Estimates only: a machine-learned model predicted what each named method would give, and no value below is a calculation or measurement. Some random noise has been added.

We consider the complex formed when a single niobium interstitial joins a vacancy decorated with three Be on adjacent substitutional sites in diamond cubic Si (Fd-3m), for which the ML-estimated hybrid DFT (HSE06) interstitial binding energy (relative to the existing neutral cluster and a distant neutral interstitial, positive if bound) is about 2.1 eV.
For the complex binding energy for neutral pair from neutral constituents (positive if bound) for a pair made of an yttrium-on-lanthanum substitution and a native oxygen interstitial in hexagonal La2O3 (No. 164), the ML-estimated hybrid DFT (HSE06) value is 0.51 eV.
For an extra zirconium atom between lattice sites in the interfacial region of Ru/SiGe(100) (remark: an idealized interface), we find the ML-estimated DFT (r2SCAN) bulk-to-interface transfer energy (dopant energy at the best interface site minus that in the semiconductor) to be about -3.3 eV.
What does ML-estimated DFT (r2SCAN) give for the interface segregation energy (lowest-energy interface site minus semiconductor bulk site) of the Mn5Ge3 (Mn5Si3 type)/SiGe(110) heterointerface hosting antimony occupying one Si site (remark: an idealized interface)? -1.32 eV.
Here the binding energy of the added interstitial for the defect in diamond cubic elemental silicon (Fd3̄m) made by adding the titanium interstitial to a vacancy whose nearest neighbours include four N (remark: all defects neutral) is given by ML-estimated hybrid DFT (HSE06) as 0.9 eV.
With ML-estimated hybrid DFT (HSE06), the E$_{bind}$ (neutral pair from neutral constituents, energy cost of separating the pair) for a pair made of the Fe interstitial and the Ta interstitial (Fe$_{\mathrm{i}}$–Ta$_{\mathrm{i}}$) in o-HfO$_{2}$ (Pca2$_{1}$, #29) is 0.4 eV.
System: LiNbO3(11-20) coated with Rh(111), with 4.1e14 atoms/cm² of boron at the boundary (remark: not checked against measurements); functional: ML-estimated DFT (r2SCAN); relaxed adhesion energy (work per area to split the interface, minimized over which surface keeps the impurity): about 1.44 J m-2.
For Ce(111) on ZrC(001) with 4.5 atoms of carbon per square nanometre between them (remark: not checked against measurements), the ML-estimated DFT (r2SCAN) relaxed separation work is 2.3 J m-2.
The ML-estimated hybrid DFT (HSE06) E_bind (neutral defects, energy released on pairing) for the Fe(Si)–Li(Si) pair in silicon (Si) is about 1.6 eV.
For the yttrium–zinc complex (Y(Ge)–Zn(Si)) in zinc blende Si0.5Ge0.5 (chemically ordered alloy), the E_bind (energy released on pairing) for neutral pair from neutral constituents at the ML-estimated hybrid DFT (HSE06) level of theory is about 1.7 eV.
What does ML-estimated r2SCAN+rVV10 give for the interfacial work of separation of the In(101)/polar orthorhombic hafnia-structured ZrO2(210) interface with chlorine at an areal density of 9.5 nm^-2 (remark: this method failed a lab check: a work of adhesion's change between two substrates)? 0.88 J m-2.
The ML-estimated hybrid DFT (HSE06) result for the complex binding energy (neutral defects, isolated defects minus complex) of interstitial Pd next to interstitial Sc in ZrSiO4 (I41/amd) is about 1.72 eV.
Method: ML-estimated hybrid DFT (HSE06); property: binding energy (positive if they attract) (between neutral defects); structure: Fᵢ–Taᵢ in zinc-blende Si₀.₅Ge₀.₅ (ordered alloy phase); value: about 1.5 eV.
